Estimates for ideal, clean interfaces

Formula & Theory & Remark & Work of separation [J m⁻²] \\
\hline
oP$_{10}$-CrB$_{4}$(001)/face-centered cubic Pd(100) interface & ML-predicted r2SCAN+rVV10 & - & 4.52 \\
Pm-3n Nb3Ge(100) on P63mc CdSe(10-10) & ML-predicted r2SCAN+rVV10 & this method failed a lab check: work of separation & 1.8 \\
tetragonal MgF$_{2}$(100)/cubic BeSe(110) interface & ML-predicted r2SCAN+rVV10 & - & 0.87 \\
rhombohedral BiAlO$_{3}$(11$\bar{2}$0)/rhombohedral GeTe(11$\bar{2}$0) interface & ML-predicted r2SCAN+rVV10 & - & 0.93 \\
orthorhombic V$_{3}$B$_{4}$(110)/tetragonal TaMoN(001) interface & ML-predicted r2SCAN+rVV10 & - & 3.64 \\
tetragonal Nb$_{3}$Si$_{2}$(100)/cubic YN(100) interface & ML-predicted r2SCAN+rVV10 & this method failed a lab check: work of separation & 2.48 \\
P63/mmc Hf(0001) on I4/mcm Ni2B(211) & ML-predicted r2SCAN+rVV10 & - & 5.1 \\
tetragonal Nb$_{5}$Se$_{4}$(110)/rhombohedral Ni$_{3}$C(10$\bar{1}$4) interface & ML-predicted r2SCAN+rVV10 & - & 2.38 \\
orthorhombic CaCl$_{2}$(100)/defect chalcopyrite ZnIn$_{2}$Te$_{4}$(100) interface & ML-predicted r2SCAN+rVV10 & - & 0.34 \\
cubic Mo$_{3}$Si(100)/hexagonal Ti(0001) interface & ML-predicted r2SCAN+rVV10 & - & 5.04 \\
NiAl(110) on Al$_{2}$O$_{3}$(100) (β-gallia structure) & ML-predicted r2SCAN+rVV10 & this method failed a lab check: a work of adhesion's change between two substrates & 0.55 \\
rhombohedral KTbS$_{2}$(0001)/InSe(0001) (P6$_{3}$/mmc) interface & ML-predicted r2SCAN+rVV10 & - & 0.23 \\